Estimates, from a fitted model

For each compound: ML-estimated band gap [eV]; ML-estimated bulk modulus K [gigapascals]; ML-estimated elastic modulus [GPa]
Ce1 Cs3 H6: 3.01, 13.0, 23.0
Ba0.9Pb0.1O: 3.47, 74, 88
Fe2 Pb1 S4: 0.72, 32.5, 41.7
Ca0.9Cd0.1FI: 5.41, 24.5, 34.5
Cs2Cd2Te3: 2.44, 17.7, 22.8
CdIBr: 3.78, 18.6, 23.3
As2 Mn3 S8: 1.91, 37.6, 51
As1 Rb3 Se11 Ta2: 1.53, 18.2, 24.4